These calculated values have been blurred a little, so none is exact

1. monoclinic HfO2, Ca_Hf-Sc_Hf complex: approximate HSE06 (remark: the host may rearrange around Ca_Hf–Sc_Hf(-1); the host may rearrange around Ca_Hf(0)) fixed-charge binding energy (q = -1) 0.67 eV